Estimated by a model fitted to DFT

formula	functional	remark	work of separation [J/m²]
body-centered tetragonal In (110) covered by cubic PtSn₂ (110)	ML-estimated r2SCAN+rVV10	-	1.2
cubic CdF₂ (110) covered by AlB2-type YSi₂ (11-20)	ML-estimated r2SCAN+rVV10	this method failed a lab check: work of separation	1.3
ferroelectric orthorhombic ZrO₂ (100) covered by C15 MgCu₂ (100)	ML-estimated r2SCAN+rVV10	this method failed a lab check: work of separation	1.5
cubic Fe (110) covered by hexagonal Mg (10-10)	ML-estimated r2SCAN+rVV10	-	2.6
tetragonal CuAlSe₂ (110) covered by cubic Ir (100)	ML-estimated r2SCAN+rVV10	this method failed a lab check: work of separation	2.6
tetragonal InGaAs₂ (112) [zincblende (110)] covered by tetragonal ThOS (001)	ML-estimated r2SCAN+rVV10	-	0.4
Fm-3m Ir2P(100) on Cmcm YGe3(010)	ML-estimated r2SCAN+rVV10	-	5.1
I4/mmm TaNi2(110) on P63/mmc Hf3Al3C5(0001)	ML-estimated r2SCAN+rVV10	-	3.7